Values estimated by a neural network:

Within ML-r²SCAN+rVV10, NiAl(110) on MgO(110) (rock salt structure) (remark: this method failed a lab check) is found to have a min(W_sep, 2γ_metal) of 1.9 J m⁻².
Within ML-r²SCAN+rVV10, the Pb(001)/MoO2(100) (tugarinovite type) interface (remark: this method failed a lab check) is found to have a min(W_sep, 2γ_metal) of 0.7 J m⁻².
Within ML-r²SCAN+rVV10, the Ti(0001)/Si2N2O(110) (sinoite type) interface (remark: this method failed a lab check) is found to have a min(W_sep, 2γ_metal) of 3.2 J m⁻².
Within ML-r²SCAN+rVV10, the Ir(001)/YTaO4(010) (M′-fergusonite type) interface (remark: this method failed a lab check) is found to have a min(W_sep, 2γ_metal) of 1.1 J m⁻².
Within ML-r²SCAN+rVV10, the Tl(0001)/C-terminated Ti3AlC(001) (antiperovskite type) interface (remark: this method failed a lab check) is found to have a min(W_sep, 2γ_metal) of 0.9 J m⁻².
the Mo(110)/HfGeO4(001) (scheelite type) interface was studied in ML-r²SCAN+rVV10 (remark: this method failed a lab check), where its min(W_sep, 2γ_metal) equals 2.2 J m⁻².
TiAl(101) on SiC(10−10) (4H structure) was studied in ML-r²SCAN+rVV10 (remark: this method failed a lab check), where its min(W_sep, 2γ_metal) equals 3.7 J m⁻².
Within ML-r²SCAN+rVV10, the AgMg(110)/Ti-terminated Ti2SnC(0001) (211 MAX type) interface (remark: this method failed a lab check) is found to have a min(W_sep, 2γ_metal) of 2.2 J m⁻².
the Ir(001)/S-terminated Ti2SC(0001) (211 MAX type) interface was studied in ML-r²SCAN+rVV10 (remark: this method failed a lab check), where its min(W_sep, 2γ_metal) equals 2.8 J m⁻².
the Ga(010)/Ti-terminated CaTiO3(010) (orthorhombic perovskite type) interface was studied in ML-r²SCAN+rVV10 (remark: this method failed a lab check), where its min(W_sep, 2γ_metal) equals 0.9 J m⁻².
the Zn(0001)/InTaO4(−111) (wolframite type) interface was studied in ML-r²SCAN+rVV10 (remark: this method failed a lab check), where its min(W_sep, 2γ_metal) equals 0.7 J m⁻².
the Zn(0001)/MgAl2O4(001) (spinel type) interface was studied in ML-r²SCAN+rVV10 (remark: this method failed a lab check), where its min(W_sep, 2γ_metal) equals 0.47 J m⁻².
the Na(110)/MgO(001) (rock salt type) interface was studied in ML-r²SCAN+rVV10 (remark: this method failed a lab check), where its min(W_sep, 2γ_metal) equals 0.31 J m⁻².
Within ML-r²SCAN+rVV10, Au(001) on La2SiO5(−101) (X1 oxyorthosilicate structure) (remark: this method failed a lab check) is found to have a min(W_sep, 2γ_metal) of 0.8 J m⁻².
Within ML-r²SCAN+rVV10, the Cr(110)/CoSi(001) (FeSi type) interface (remark: this method failed a lab check) is found to have a min(W_sep, 2γ_metal) of 4.0 J m⁻².
Mo(110) on LaOBr(001) (matlockite structure) was studied in ML-r²SCAN+rVV10 (remark: this method failed a lab check), where its min(W_sep, 2γ_metal) equals 0.6 J m⁻².
Within ML-r²SCAN+rVV10, Bi(0001) on Pd-ended PdCoO2(0001) (delafossite structure) (remark: this method failed a lab check) is found to have a min(W_sep, 2γ_metal) of 0.6 J m⁻².
Within ML-r²SCAN+rVV10, the AgMg(110)/KTaO3(110) (cubic perovskite type) interface (remark: this method failed a lab check) is found to have a min(W_sep, 2γ_metal) of 1.0 J m⁻².
Within ML-r²SCAN+rVV10, Au(001) on Bi2O3(−101) (bismite structure) (remark: this method failed a lab check) is found to have a min(W_sep, 2γ_metal) of 0.7 J m⁻².
Within ML-r²SCAN+rVV10, V(110) on KCl(110) (rock salt structure) (remark: this method failed a lab check) is found to have a min(W_sep, 2γ_metal) of 0.7 J m⁻².
the Cd(0001)/SrHfO3(001) (orthorhombic perovskite type) interface was studied in ML-r²SCAN+rVV10 (remark: this method failed a lab check), where its min(W_sep, 2γ_metal) equals 0.7 J m⁻².
the Au(001)/CaF2(110) (fluorite type) interface was studied in ML-r²SCAN+rVV10 (remark: this method failed a lab check), where its min(W_sep, 2γ_metal) equals 0.49 J m⁻².
Au(111) on ThO2(110) (fluorite structure) was studied in ML-r²SCAN+rVV10 (remark: this method failed a lab check), where its min(W_sep, 2γ_metal) equals 0.8 J m⁻².
TiN(001) on MoC(10−11) (tungsten carbide structure) was studied in ML-r²SCAN+rVV10 (remark: this method failed a lab check), where its min(W_sep, 2γ_metal) equals 2.2 J m⁻².
Within ML-r²SCAN+rVV10, the CuZn(110)/InTaO4(010) (wolframite type) interface (remark: this method failed a lab check) is found to have a min(W_sep, 2γ_metal) of 1.1 J m⁻².
the Ni(001)/TaSi2(0001) (C40 type) interface was studied in ML-r²SCAN+rVV10 (remark: this method failed a lab check), where its min(W_sep, 2γ_metal) equals 5 J m⁻².
Within ML-r²SCAN+rVV10, Ga(010) on ZrO2-ended BaZrO3(001) (cubic perovskite structure) (remark: this method failed a lab check) is found to have a min(W_sep, 2γ_metal) of 0.9 J m⁻².
the Al3Sc(111)/LiTaO3(10−10) (lithium niobate type) interface was studied in ML-r²SCAN+rVV10 (remark: this method failed a lab check), where its min(W_sep, 2γ_metal) equals 1.2 J m⁻².
Al(001) on CaSnO3(001) (orthorhombic perovskite structure) was studied in ML-r²SCAN+rVV10 (remark: this method failed a lab check), where its min(W_sep, 2γ_metal) equals 2.2 J m⁻².
the Co(0001)/TiO2(110) (brookite structure) interface was studied in ML-r²SCAN+rVV10 (remark: this method failed a lab check), where its min(W_sep, 2γ_metal) equals 1.2 J m⁻².
Within ML-r²SCAN+rVV10, the RuAl(110)/S-terminated Ti2SC(0001) (211 MAX type) interface (remark: this method failed a lab check) is found to have a min(W_sep, 2γ_metal) of 2.4 J m⁻².
the Ru(0001)/Ta2B(101) (CuAl2 type) interface was studied in ML-r²SCAN+rVV10 (remark: this method failed a lab check), where its min(W_sep, 2γ_metal) equals 5 J m⁻².